In0.5Ga0.5As/In0.0625Al0.9375As on GaAs(110) by ML-HSE06 + spin-orbit coupling → estimated band gap Eg of In0.0625Al0.9375As 1.87 eV
Y2Hf18In3Bi5Rh12 [Amm2] by ML-r²SCAN → spin-orbit-corrected cohesive energy E_coh 5.62 eV atom⁻¹
C5H11NO5 [P-1] by ML-r2SCAN + spin-orbit coupling → Eg (r2SCAN+SOC) 4.58 eV
C11H11VOS2 [P-1] by ML-r2SCAN+rVV10 → density of states effective mass for electrons 10.9 m_0
P63/mmc BaNiO3(10-10)/R-3 BaSnF6(11-20) heterojunction by ML-r2SCAN+rVV10 with HSE06 band edges → conduction band lineup (BaNiO3 measured from BaSnF6) -0.30 eV
Ba2AsOs2Ru4Pt2 [R3m] by ML-r²SCAN → light transmittance τv of a 10 nm layer 18.5 %
ThCs2Te3 [C2/m] by ML-r2SCAN shifted to the HSE06 gap + spin-orbit coupling → index of refraction at 589 nm 2.67
Au6Pd15Sn9Nb9Mn29 [P-6m2] by ML-r²SCAN → tensile modulus 128 GPa
CrTi2Si2 [P4/mbm] by ML-r²SCAN → DOS(EF) (with SOC) 0.464 per eV per atom
I4/mmm Na2HgO2(001) on Pm-3m CsPbCl3(100) by ML-r2SCAN+rVV10 with HSE06 band edges → conduction band lineup (Na2HgO2 measured from CsPbCl3) 0.17 eV
Rh2S [Pnma] by ML-r²SCAN → rms band velocity at the Fermi level 2.30 ×10⁵ m/s
PdIF2 [P1] by ML-r2SCAN shifted to the HSE06 gap → direct absorption edge (α = 10 μm⁻¹) 1.51 eV